Learned estimates of DFT results for possibly hypothetical materials (not simulated directly).

Au (111) on Y2SiO5 (−111) by ML-r2SCAN+rVV10 (remark: this method failed a lab check) => W_sep 0.81 J m⁻²
Pd2B (110) (Pnnm)/InSb (110) (F-43m) interface by ML-r2SCAN+rVV10 with HSE06 band edges (remark: this method failed a lab check) => n-SBH -0.10 eV
AlMgSbS (R3m, rhombohedral), S on the Sb site (S_Sb) by ML-DD-RSH-CAM (remark: further charges may be stable) => donor level (+1/0) above E_v 1.59 eV
amorphous Ge30Sb8Si7Te55 by ML-r2SCAN (remark: a learned potential made the glass) => static relative permittivity 27.1
Ti4N3S (P6_3/mmc, hexagonal), (10-10) surface plane by an ML model of the study of adsorption in HSE06+D4 (starting from r2SCAN's structures) => ΔE_ads of H (HSE06-D4) -0.70 eV
Ga2HfHg2 (P4/mbm, tetragonal), (310) surface plane by ML-r2SCAN => WF 4.23 eV
NiVAs2O8 (P2_1/m, monoclinic) by ML-PBEsol+U => electronic part of the relative permittivity (ε_el) 4.57
bismuth orthovanadate (Cm, monoclinic) by ML-r2SCAN => electronic contribution to the dielectric constant from r2SCAN 5.02
Sn2MgO5 (Cmcm, orthorhombic) by ML-r2SCANh => static relative permittivity 9.3
Sr4Hf3Si(BO3)8 (R-3) by ML-r2SCAN+rVV10 (remark: without LO-TO splitting) => highest Γ-point phonon frequency 1375 cm^-1
ZnSiSbAs (Cc, monoclinic), vacancy on the As sublattice (V_As) by ML-r2SCAN+rVV10 with HSE06 band edges (remark: further charges may be stable) => acceptor level (0/-1) above E_v 0.42 eV
amorphous Au79Ta21 oxide by ML-HSE06 (remark: a learned potential made the glass) => predicted bandgap with tail states 3.19 eV
Hf3Te2 (001) (I4/mmm)/NaYS2 (0001) (R-3m) interface by ML-r2SCAN+rVV10 with HSE06 band edges (remark: this method failed a lab check) => n-SBH 2.60 eV
amorphous La-Mg-Si-Ta-O (cation ratio La:Mg:Si:Ta = 39:34:19:8) by ML-r2SCAN (remark: a learned potential made the glass) => energy of formation (E_form) -3.27 eV/atom
SrSiP2 (P2_1/c, monoclinic) by ML-r2SCAN, without spin-orbit coupling, over all directions => conduction-band effective mass 0.56 m0
Ir6Cu4InNp3Ca (P6_3/mmc, hexagonal) by ML-r2SCAN => electrical resistivity at 300 K 78 μΩ-cm
Al5Gd3Ba2Te12O36 (Cm, monoclinic), (112) surface plane by ML-RPBE => RPBE adsorption energy of H -0.16 eV
CdMg2O2Br2 (C2/m, monoclinic) by ML-r2SCAN+rVV10 (remark: without LO-TO splitting) => highest Γ-point phonon frequency 596 cm^-1
SmPt2Pd6 (Imm2) by ML-r2SCAN => plasma frequency ω_p 3.64 eV
ZrScF7 (I4/mmm, tetragonal) by ML-r2SCAN+rVV10 (remark: without LO-TO splitting) => highest Γ-point phonon frequency 649 cm^-1
PbMg6O8 (Fm-3m, cubic) by ML-HSE06 => electronic part of the relative permittivity (ε_el) 3.24
Li7Mg48Ni7TeOs (I4/mmm, tetragonal) by ML-r2SCAN => compression modulus 43.8 GPa
molybdenum oxide dichloride (C2/m, monoclinic), (13-1) surface plane by ML-r2SCAN => WF 5.57 eV
Al2Np3Ho4Cs6Se6S12 (C2/m, monoclinic) by ML-r2SCAN+rVV10 => effective mass of a hole (m*_h) 7.0 m0